Learned estimates of DFT results:

crystal, symmetry, method, remark, top zone-centre optical mode [1/cm]
FeAl(GaO3)2, P4/nmm, ML-r2SCAN+U, without LO-TO splitting, 803
F2 O6 Sn1 Te2, P2₁/c, ML-r2SCAN+rVV10, without LO-TO splitting, 830
DyGeAtSeI2, Pmmn, ML-r2SCAN+rVV10, without LO-TO splitting, 206
LiBC4N4, P-43m, ML-r2SCAN meta-GGA, without LO-TO splitting, 2283
Ca1 O6 Ru1 Sc1, P3̄1c, ML-r2SCAN meta-GGA, without LO-TO splitting, 713
Sc5PdSe3S7, Pmmn, ML-r2SCAN meta-GGA, without LO-TO splitting, 360
Sc2AlN3, Cmc21, ML-r2SCANh, without LO-TO splitting, 755
Ba1 Mn1 O6 Sn2, R3̄, ML-r2SCAN+U, without LO-TO splitting, 620
Ca2 Ni1 O2 Sn1 Te2, Pnma, ML-r2SCAN+rVV10, without LO-TO splitting, 563
O6 Zn23, Fm3̄m, ML-r2SCAN meta-GGA, without LO-TO splitting, 436
Nd1 Pd2 Sb1, P3̄, ML-r2SCAN meta-GGA, without LO-TO splitting, 168
BaCaSe5, I4/m, ML-r2SCAN+rVV10, without LO-TO splitting, 249
K(NH3)NH2, Pnma, ML-r2SCAN meta-GGA, without LO-TO splitting, 3634
SrBiBS4, Pmmm, ML-HSE06 hybrid DFT, without LO-TO splitting, 911
ordered CsK₀.₂₅Rb₀.₇₅OsF₆, P312, ML-r2SCAN meta-GGA, without LO-TO splitting, 617
Cs1 Dy1 O7 P2, P2₁/c, ML-r2SCAN meta-GGA, without LO-TO splitting, 1237